Machine-learning estimates, not calculations

When a Fe interstitial defect paired with a Cl interstitial defect in diamond cubic Si is calculated with surrogate HSE, the binding energy Eb (Clᵢ• + Feᵢ× → (Clᵢ-Feᵢ)•, positive if bound) is 0.61 eV.
When a N interstitial defect paired with a Li interstitial defect in 3C-SiC [F4̄3m, cubic] is calculated with ML-HSE, the binding energy Eb (neutral pair from neutral constituents, positive if bound) is 2.07 eV.
When a La atom occupying an Al lattice site paired with a Fe atom occupying an Al lattice site in sapphire (Al₂O₃) is calculated with estimated HSE, the binding energy Eb (Fe_Al′ + La_Al× → (Fe_Al-La_Al)′, positive if bound) is 0.27 eV.
We ran ML-predicted HSE on a vanadium interstitial defect paired with an Al atom occupying a Ga lattice site in wurtzite GaN and found that its binding energy Eb (neutral pair from neutral constituents, positive if bound) is 0.07 eV.
When a Hf vacancy defect paired with an As atom occupying a Hf lattice site in baddeleyite-type HfO₂ is calculated with estimated HSE, the binding energy Eb (neutral pair from neutral constituents, positive if bound) is 2.46 eV.
We ran ML-predicted HSE on a Zn atom occupying an Al lattice site paired with a P atom occupying an Al lattice site in 2H-AlN and found that its binding energy Eb (EF at the VBM, positive if bound) is 0.19 eV.
When a Na interstitial defect paired with a Sr atom occupying a Si lattice site in α-quartz SiO₂ [P3₂21, trigonal] is calculated with surrogate HSE, the binding energy Eb (EF at the CBM, positive if bound) is 0.68 eV.